## orthorhombic Ca<sub>3</sub>SiO(001)/cubic ZrMo<sub>2</sub>(100) interface
ML-r2SCAN+rVV10 results
shortest interatomic distance across the interface: 2.49 angstrom

## cubic LaSe(100)/tetragonal CuGaSe<sub>2</sub>(110) interface
ML-r2SCAN+rVV10 results
shortest interatomic distance across the interface: 2.87 angstrom